Rough figures, taken from calculations and perturbed at random

| formula | case | functional | E_bind for Y_Hf⁻ + Cu_i⁺ -> (Y_Hf–Cu_i)⁰ (energy released on pairing) [eV] |
|---|---|---|---|
| baddeleyite-type HfO2 | Y on the Hf site adjacent to interstitial Cu | approximate HSE06 hybrid DFT | 0.41 |